Estimated by a model fitted to DFT

According to estimated HSE06, one N atom in an interstitial position paired with the B-on-Si substitution at nearest-neighbour distance in 4H-SiC (remark: shallow levels aren't counted) has a thermodynamic +2/+1 level above the valence band of 0.27 eV.
At the ML-predicted HSE06 level, the O monovacancy with W on the Hf sublattice as its nearest neighbour in HfO2 [Pca21] (remark: shallow levels aren't counted) shows an energy of the +2/+1 transition above the valence band top of 3.47 eV.
At the surrogate HSE06 level, the 1NN complex of the V_N defect with one As atom in place of a host Ga atom in wurtzite GaN (remark: shallow levels aren't counted) shows a thermodynamic charge transition level (+2/+1) from the valence band of 1.53 eV.
At the ML-estimated HSE06 level, a complex of a N_O substitution and a Li_i interstitial in Hf0.5Zr0.5O2 in hafnia's polar orthorhombic form, with Hf and Zr in alternate (001) planes (remark: shallow levels aren't counted) shows a transition level above valence band (0/-2) of 5.39 eV.
At the surrogate HSE06 level, the Ca_Al-P_Al complex in α-Al2O3 shows a pair binding energy (Ca_Al(-1) + P_Al(+2) → Ca_Al–P_Al(+1)) of 1.24 eV.